{"formula": "ZnSeCN", "sg": "P63mc", "case": "(21-30) surface", "xc": "ML-DFT (r2SCAN)", "estimated surface bandgap Eg [eV]": 2.33}